AlP(110)/Ag2SO4(011) was studied in ML-r2SCAN+rVV10 (remark: this method failed a lab check), where its W_sep equals 1.4 J/m².

Within ML-r2SCAN+rVV10, MgO(100)/cubic La2O3(110) (remark: this method failed a lab check) is found to have a W_sep of 0.7 J/m².

fcc Co(100)/SrAgP(10-10) was studied in ML-r2SCAN+rVV10 (remark: this method failed a lab check), where its W_sep equals 1.8 J/m².

SrMoO4(112)/AgSbF6(100) was studied in ML-r2SCAN+rVV10 (remark: this method failed a lab check), where its W_sep equals 0.7 J/m².

Within ML-r2SCAN+rVV10, MgAl2O4(100)/LuNiSb(110) (remark: this method failed a lab check) is found to have a W_sep of 2.0 J/m².

Pmmn Cu3Sn(100) on R-3m RbHoSe2(10-14) was studied in ML-r2SCAN+rVV10 (remark: this method failed a lab check), where its W_sep equals 0.7 J/m².

Within ML-r2SCAN+rVV10, BaHI(001)/MgS(100) (remark: this method failed a lab check) is found to have a W_sep of 0.3 J/m².

ZrTe2(0001)/GdGaO3(110) was studied in ML-r2SCAN+rVV10 (remark: this method failed a lab check), where its W_sep equals 0.3 J/m².

Pt(100)/MgGeN2(010) was studied in ML-r2SCAN+rVV10 (remark: this method failed a lab check), where its W_sep equals 2.7 J/m².

Within ML-r2SCAN+rVV10, P-421c Pd4S(100) on F-43m SiGe(110), fit 2 (remark: this method failed a lab check) is found to have a W_sep of 3.6 J/m².

F-43m CuI(110) on I4/mmm CaO2(001) was studied in ML-r2SCAN+rVV10 (remark: this method failed a lab check), where its W_sep equals 0.2 J/m².

Within ML-r2SCAN+rVV10, Bi12GeO20(100)/RbLaO2(10-14) (remark: this method failed a lab check) is found to have a W_sep of 1.0 J/m².